Estimated by a model fitted to DFT

crystal; method; remark; result
Fd-3m LaNi2(110) on Pnma Nb2C(100); ML-r²SCAN+rVV10; -; interface separation energy 3.41 J/m2
Fm-3m NbN(100) on Cmcm ScGe(111); ML-r²SCAN+rVV10; -; interface separation energy 1.43 J/m2
A15 W (110)/cubic ZrIr3 (111) stack; ML-r²SCAN+rVV10; -; interface separation energy 5.36 J/m2
Ta (110)–Ta-ended tungsten carbide-structured TaN (10−11) interface; ML-r²SCAN+rVV10; this method has passed no lab check, and failed one on pairs that react; work of interfacial separation per unit area 4.96 J/m2
TiSi2 (010) (Cmcm)/tetragonal TlInTe2 (110) stack; ML-r²SCAN+rVV10; this method failed a lab check: work of separation; interface separation energy 1.59 J/m2
Sc(0001) on NiGe(011) (MnP structure); ML-r²SCAN+rVV10; this method has passed no lab check, and failed one on pairs that react; work of interfacial separation per unit area 3.73 J/m2
rock-salt NiO (100)/NaCl-type LiI (110) stack; ML-r²SCAN+rVV10; -; interface separation energy 0.37 J/m2
Fd-3m LuIr2(111) on R3m InSe(0001); ML-r²SCAN+rVV10; this method failed a lab check: work of separation; interface separation energy 1.69 J/m2
cubic ZrC (100)/cubic TaN (100) stack; ML-r²SCAN+rVV10; -; interface separation energy 1.93 J/m2
cubic LaZn (111)/hexagonal TaSi2 (0001) stack; ML-r²SCAN+rVV10; -; interface separation energy 2.69 J/m2
tetragonal Ba3In2O6 (001)/tetragonal Pb2ZrTiO6 (110) [perovskite (100)] stack; ML-r²SCAN+rVV10; -; interface separation energy 2.69 J/m2
cubic ScAl3 (100)/cubic LaMg2 (100) stack; ML-r²SCAN+rVV10; -; interface separation energy 2.01 J/m2